Machine-learning estimates, not calculations

compound & space group & case & method & result \\
\hline
rock-salt MgO & - & substitutional Re on the Mg site adjacent to F at an interstitial site & ML-predicted HSE06 & binding energy of the +2 complex 1.53 eV \\
4H-SiC & P63mc & nearest-neighbour configuration of P on the C sublattice and an empty C lattice site & surrogate HSE06 & binding energy of the -1 complex 1.9 eV \\